## Pt2TlSe3 in bilayer form
ML-r2SCAN+rVV10 results
remark: this method failed a lab check
work of separation: 0.478 J/m²

## PdCl3 in bilayer form
ML-r2SCAN+rVV10 results
remark: this method failed a lab check
work of separation: 0.255 J/m²

## bilayer PbBi2S4
ML-r2SCAN+rVV10 results
remark: this method failed a lab check
work of separation: 0.280 J/m²

## Ca2CuO2I2 in bilayer form
ML-r2SCAN+rVV10 results
remark: this method failed a lab check
work of separation: 0.254 J/m²

## bilayer AgCO2H3
ML-r2SCAN+rVV10 results
remark: this method failed a lab check
work of separation: 0.413 J/m²

## bilayer CoSb2O3Br2
ML-r2SCAN+rVV10 results
remark: this method failed a lab check
work of separation: 0.251 J/m²

## bilayer OSe
ML-r2SCAN+rVV10 results
remark: this method failed a lab check
work of separation: 0.308 J/m²

## bilayer Ti2LuTe2
ML-r2SCAN+rVV10 results
remark: this method failed a lab check
work of separation: 0.400 J/m²

## Sc2Te3 in bilayer form
ML-r2SCAN+rVV10 results
remark: this method failed a lab check
work of separation: 0.290 J/m²

## NbMoS4 in bilayer form
ML-r2SCAN+rVV10 results
remark: this method failed a lab check
work of separation: 0.379 J/m²

## V2SbSe2 in bilayer form
ML-r2SCAN+rVV10 results
remark: this method failed a lab check
work of separation: 0.391 J/m²

## bilayer Mn3S4
ML-r2SCAN+rVV10 results
remark: this method failed a lab check
work of separation: 0.434 J/m²

## VCu2Te2 in bilayer form
ML-r2SCAN+rVV10 results
remark: this method failed a lab check
work of separation: 0.354 J/m²

## TaPtTe5 in bilayer form
ML-r2SCAN+rVV10 results
remark: this method failed a lab check
work of separation: 0.348 J/m²

## bilayer SnTe
ML-r2SCAN+rVV10 results
remark: this method failed a lab check
work of separation: 0.387 J/m²

## bilayer NbHgTe5
ML-r2SCAN+rVV10 results
remark: this method failed a lab check
work of separation: 0.349 J/m²